Properties predicted by machine learning for possibly hypothetical materials (not simulated directly):

ML-r²SCAN gives Ca9La3Ge16Pt8 in P2/m, No. 10 an interband ε2 (0.75 eV) of 29.8.

ML-r²SCAN gives Ti2RuIr in P4/mbm, No. 127 an interband ε2 (0.75 eV) of 30.1.

ML-r²SCAN predicts that SrY3Ni8 in R3m, No. 160 has an interband ε2 (0.75 eV) of 58.

ML-r²SCAN predicts that Pd2PtCd in Cmmm, No. 65 has an interband ε2 (0.75 eV) of 39.3.

ML-r²SCAN gives Li2CaSn in Fm-3m an interband ε2 (0.75 eV) of 0.64.

ML-r²SCAN predicts that Y3Co3InSn2 in P4mm, No. 99 has an interband ε2 (0.75 eV) of 30.1.

ML-r2SCAN+rVV10 gives Nb2RhTe6 in C2/m an interband ε2 (0.75 eV) of 23.0.

ML-r²SCAN gives Mg3ZrPd2Pt2 in P2/m, No. 10 an interband ε2 (0.75 eV) of 53.

ML-r²SCAN predicts that La2Au4InSn3 in P-4m2, No. 115 has an interband ε2 (0.75 eV) of 28.4.

ML-r²SCAN predicts that MnAl2CrFe2Ni2 in I-4, No. 82 has an interband ε2 (0.75 eV) of 41.5.

ML-r²SCAN predicts that Y2Rh5NbB2 in P4/mbm, No. 127 has an interband ε2 (0.75 eV) of 34.9.

ML-r²SCAN predicts that Li4AlZnRh2 in F-43m, No. 216 has an interband ε2 (0.75 eV) of 34.4.

ML-r²SCAN predicts that La8AsZn2 in C2/m has an interband ε2 (0.75 eV) of 63.

ML-r²SCAN gives Zr5GaSn3 in P63/mcm an interband ε2 (0.75 eV) of 28.6.

ML-r²SCAN gives NdRu2B2 in Fddd, No. 70 an interband ε2 (0.75 eV) of 25.5.

ML-r²SCAN gives YZr5In6 in Immm an interband ε2 (0.75 eV) of 22.9.

ML-r²SCAN gives Sr4PdSi3 in Pmm2 an interband ε2 (0.75 eV) of 15.4.

ML-r²SCAN gives Ti6AuAl5 in P2/m an interband ε2 (0.75 eV) of 44.3.

ML-r²SCAN gives Co3Mg in Fm-3m, No. 225 an interband ε2 (0.75 eV) of 32.1.

ML-r²SCAN predicts that Y2In3As3 in Pmmm has an interband ε2 (0.75 eV) of 47.4.

ML-r²SCAN predicts that Sb5Fe3 in Cmmm has an interband ε2 (0.75 eV) of 36.2.

ML-r²SCAN gives TiTa4Nb3 in Pmmm, No. 47 an interband ε2 (0.75 eV) of 46.0.

ML-r²SCAN gives ScPd2Mg10 in Fmmm an interband ε2 (0.75 eV) of 64.

ML-r²SCAN predicts that SrZn2TaGe in Imm2, No. 44 has an interband ε2 (0.75 eV) of 24.4.